These calculated values have been blurred a little, so none is exact.

Approximate DFT (r2SCAN) puts the impurity segregation energy (interface minus bulk Al0.25Ga0.75N) for interfacial N-site C in the Al0.25Ga0.75N/GaN(0001) heterostructure (2.85×10¹⁴ per cm²) at -0.4 eV.
We consider Be substituting for Al, Ga or In at the In0.5Al0.5P/In0.5Ga0.5P(001) interface (0.78×10¹⁴ per cm²), for which the approximate DFT (r2SCAN) impurity segregation energy (interface minus bulk In0.5Al0.5P) is about -0.2 eV.
When a substitutional Mg impurity (Ge or Si site) at the Ge-on-Si(111) interface (1.95×10¹⁴ per cm²) is treated with approximate hybrid DFT (HSE06), the E_seg (from bulk Si) is -1.0 eV.
The approximate hybrid DFT (HSE06) impurity segregation energy (interface minus bulk Al0.5Ga0.5As) for interfacial As-site S in the Al0.5Ga0.5As/GaAs(001) heterostructure (1.56×10¹⁴ per cm²) is 0.02 eV.
Modelling interfacial As-site Te in the In0.25Ga0.75As/GaAs(001) heterostructure (0.78×10¹⁴ per cm²) with approximate DFT (r2SCAN), one finds that the impurity segregation energy (interface minus bulk GaAs) is -0.02 eV.
Our approximate DFT (r2SCAN) estimate of the impurity segregation energy (interface minus bulk In0.5Ga0.5As) for interfacial As-site Se in the In0.5Al0.5As/In0.5Ga0.5As(001) heterostructure (1.44×10¹⁴ per cm²) is about 0.07 eV.
Here the E_seg (from bulk Si) for Mg in place of Ge or Si at the interface of Ge on Si(001) (0.84×10¹⁴ per cm²) is given by approximate DFT (r2SCAN) as about -1.15 eV.
Evaluating the impurity segregation energy (interface minus bulk Si0.75Ge0.25) for In substituting for Ge or Si at the Si/Si0.75Ge0.25(001) interface (1.66×10¹⁴ per cm²) (remark: the alloy is an ordered stand-in) with approximate DFT (r2SCAN) gives about 0.02 eV.
For the E_seg (from bulk Si) for As in place of Ge or Si at the interface of Si0.5Ge0.5 on Si(111) (0.65×10¹⁴ per cm²) (remark: the alloy is an ordered stand-in), the approximate DFT (r2SCAN) value is about 0.03 eV.
The approximate DFT (r2SCAN) value of the E_seg (from bulk Ge) for a substitutional C impurity (Ge or Si site) at the Ge-on-Si(111) interface (1.95×10¹⁴ per cm²) is -0.3 eV.
